crystal, symmetry, method, remark, predicted energy gap [eV]
cubic BaMg₁₂Zn₃Te₁₆, I4̄3m, ML-HSEsol, -, 2.77
rhombohedral La₂MgPbO₆, R3̄, ML-HSE06, -, 4.03
monoclinic CdFe₂Se₄, P2₁, ML-HSE06, -, 1.93
rhombohedral Ti₂IrO₆, R3̄m, ML-HSE06, -, 0.19
monoclinic H₁₅C₁₉SeN₇O₁₀, Pm, ML-HSE06, -, 2.42
orthorhombic RbCuZrSe₃, Cmcm, ML-HSE06, -, 0.97
monoclinic C₁₂H₁₆NiN₄O₄, P2₁/c, ML-HSE06, -, 4.10
monoclinic K₆ScTl₂In₃O₁₂, P2₁, ML-HSE06, -, 2.62
trigonal AuGeNbO₅, P3, ML-HSE06, -, 1.70
Sr(H2S)(SH)2, Pmc21, ML-HSE06, -, 4.96
Nd3InSe2, Immm, ML-HSE06, 4f levels left out, 0.00
tetragonal Mn₃IrPt₄, I4/mmm, ML-HSE06, -, 0.00
rhombohedral CaPbFeNbO₆, R3, ML-HSE06, -, 3.22
Ba5Li21Mg2Ta3Te15O6, I4/m, ML-HSE06, -, 1.32
rhombohedral Nd₁₆Mn₃PdSe₈S₄, R3, ML-HSE06, 4f levels left out, 0.00
orthorhombic NbRhB₃, Cmcm, ML-HSE06, -, 0.00
monoclinic ZrO(C₂O₄), C2/c, ML-DD-r²SCANH with spin-orbit coupling, -, 6.06
orthorhombic BaLaSbO₅, Pna2₁, ML-HSE06, -, 4.62
rhombohedral Sr₃CaHfO₆, R3̄c, ML-DD-RSH-CAM with spin-orbit coupling, -, 7.13
monoclinic Gd₂Mn₂O₇, P2₁, ML-DD-r²SCANH, -, 2.86
monoclinic Sr₂FeSiO₆, C2/m, ML-HSE06, -, 0.54
rhombohedral Cs₄YCe₃Te₈, R3̄m, ML-HSE06, -, 2.60
tetragonal UAu₂Ge₂, I4/mmm, ML-HSE06, -, 0.00
orthorhombic Ag₂HgGeS₄, Pmn2₁, ML-DD-r²SCANH with spin-orbit coupling, -, 1.44
CdH(OH), P21/m, ML-HSE06, -, 1.97
tetragonal ZnAuPS₄, I4̄, ML-HSE06, -, 2.89
monoclinic ZnSiAsP, Cc, ML-DD-r²SCANH with spin-orbit coupling, -, 1.86
trigonal RaCoIO₆, P312, ML-HSE06, -, 3.95
trigonal GaSrS₃, P3̄m1, ML-HSE06+D3, -, 1.07
tetragonal LiEr₅S₈, I4̄, ML-HSE06, 4f levels left out, 2.83
tetragonal Rh₃CuIn₂, P4/mmm, ML-HSE06 with spin-orbit coupling, -, 0.00
monoclinic AsSi₃HBr, P2₁/m, ML-HSE06, -, 2.08